Surrogate-model predictions for known or invented materials (not simulated directly).

## bismuth zinc selenide (Bi2ZnSe4) [No. 227]
ML-r2SCAN+rVV10 results
magnetization M: 0.00 μB/atom

## Cr-Rh-Zn compound CrRh14Zn [No. 123]
ML-r2SCAN meta-GGA results
μ_0M_s: 0.04 T

## Ca-Mg compound CaMg6 [No. 125]
ML-r2SCAN meta-GGA results
interband ε2 at 1 eV: 50

## ilmenite-type CaSnO3(0001) deposited on LaOBr(001)
ML-r2SCAN+rVV10 results
shortest nearest-neighbour distance across the interface: 3.1 angstrom